Rough figures, taken from calculations and perturbed at random.

Evaluating the association energy (neutral defects, energy cost of separating the pair) for a nearest-neighbor Mg_In–W_In pair in bixbyite indium(III) oxide with approximate HSE gives 3.2 eV.
For a nearest-neighbor Se_P–Si_In pair in zincblende indium(III) phosphide, the approximate HSE association energy (neutral defects, energy cost of separating the pair) is -0.5 eV.
Evaluating the association energy (neutral defects, energy cost of separating the pair) for a nearest-neighbor V_O–V_O pair in rutile stannic oxide with approximate HSE gives 0.96 eV.
For a nearest-neighbor Ga_In–H_i pair in cubic indium(III) oxide, approximate HSE gives the association energy (neutral defects, energy cost of separating the pair) as 0.08 eV.
In approximate HSE, the association energy (neutral defects, energy cost of separating the pair) associated with a nearest-neighbor Hf_Al–V_La pair in rhombohedral perovskite LAO (remark: the host may rearrange around Hf_Al–v_La(0)) is 6.18 eV.
